At the ML-r2SCAN+rVV10 level, rock salt-structured zirconium carbide (001) with a titanium aluminide (101) overlayer (remark: this method failed a lab check) shows a work of separation W$_{sep}$ of 2.6 J m-2.

At the ML-r2SCAN+rVV10 level, the barium hexafluorosilicate (11-20) (R-3m)/calcium hexafluoroplatinate (01-12) (R-3) interface (remark: this method failed a lab check) shows a work of separation W$_{sep}$ of 0.6 J m-2.

At the ML-r2SCAN meta-GGA level, Bi$_{2}$ScMoO$_{6}$ (P6$_{3}$22) shows a modulus of rigidity of 49 GPa.

According to ML-r2SCAN+rVV10, a-Ta$_{0.48}$N$_{0.43}$H$_{0.09}$ (2.609 g/cm3) (remark: a learned potential made the glass) has a Young's modulus (Y) of 276 GPa.

According to ML-HSE06 hybrid DFT, Al3C2N (P63mc) has a predicted bandgap energy of 1.0 eV.

At the ML-r2SCAN meta-GGA level, Ti$_{3}$Mn$_{4}$Ga (P4/mmm) shows a formation enthalpy of -0.2 eV/atom.

According to ML-r2SCAN+rVV10, a-H$_{0.48}$N$_{0.38}$Al$_{0.14}$ (2.348 g/cm3) (remark: a learned potential made the glass) has a Young's modulus (Y) of 165 GPa.

At the ML-r2SCAN meta-GGA level, the (101) surface of Mo4FeSi3 (I4/mcm) shows a WF of 4.5 eV.

At the ML-r2SCAN meta-GGA level, a-Ge$_{0.78}$Y$_{0.22}$O$_{1.89}$ (remark: a learned potential made the glass) shows an energy of formation of -2.4 eV/atom.

According to ML-r2SCAN meta-GGA, La6TlZn3SbO16 (P21/c) has an average electron effective mass of 0.7 mₑ.

According to ML-r2SCAN meta-GGA, a (310)-oriented surface of YNi$_{2}$B$_{2}$ (C2/c) has a surface energy γ of 1.9 J m-2.

At the ML-r2SCAN meta-GGA level, a neutral O vacancy in MoO$_{2}$Br$_{2}$ (Cm) (O-rich) shows a formation energy E$_{f}$ of 3.3 eV.